Surrogate-model predictions

## diamond (C), 1NN complex of an interstitial Ni atom with Be on the C sublattice
ML-HSE06 results
remark: shallow levels aren't counted
energy of the -1/-2 transition above the valence band top: 5.11 eV

## zinc-blende ZnTe, B on Zn's site next to Cu on Zn's site
ML-predicted HSE06 results
charge-neutral pair binding energy: 2.36 eV

## NiSi2, Mg_Si-V_Si pair, fluorite-type
surrogate r2SCAN results
rate-limiting migration barrier: 1.99 eV

## wurtzite AlN in P63mc, W in place of one Al atom beside Si on the Al site
ML-predicted HSE06 results
remark: shallow levels aren't counted
+3/+2 ionization level above the VBM: 1.95 eV

## 2H-WSe2, substitutional P on the W sublattice beside a Ca_W substitution
ML-estimated HSE06 results
remark: shallow levels aren't counted
ε(0/-1) − E_V: 0.33 eV

## β-Si3N4, carbon on the nitrogen site paired with tin substituting for silicon
ML-estimated HSE06 results
binding energy (positive if they attract) (C_N(-1) + Sn_Si(0) → C_N–Sn_Si(-1)): 0.16 eV

## germanium, Te-on-Ge substitution as a nearest neighbour of Cr at an interstitial site
ML-predicted HSE06 results
remark: shallow levels aren't counted
transition level above valence band (+2/+1): 0.61 eV

## diamond cubic Si in Fd-3m, Co_i-Cr_i pair
ML-estimated HSE06 results
binding energy (positive if they attract) (Co_i(0) + Cr_i(+1) → Co_i–Cr_i(+1)): 0.58 eV

## monoclinic ZrO2, nearest-neighbor pair of an O_i interstitial and a lutetium atom occupying a zirconium site
ML-estimated HSE06 results
binding energy for all-neutral constituents: 0.97 eV

## 2H-MoS2, Mg in place of one Mo atom next to a vacancy on the S site
ML-predicted HSE06 results
remark: shallow levels aren't counted
CBM-referenced depth of ε(-1/-2): 0.51 eV

## zinc-blende GaAs, B at a Ga site paired with a N_i interstitial
estimated HSE06 results
binding energy at E_F = the valence band's top: 0.62 eV

## litharge-type SnO, +1 state of Y_int
ML-predicted r2SCAN results
migration barrier: 0.98 eV